Learned estimates of DFT results (not calculations):

ML-r2SCAN run on TiO2 in P42/nmc, (102) surface finished: valence band maximum below the vacuum level = 7.62 eV
ML-r2SCAN run on largely disordered Sc3V–a-ZrO2 interface (remark: a learned potential made the glass; this method failed a lab check) finished: effective gate work function φ_m,eff = 3.51 eV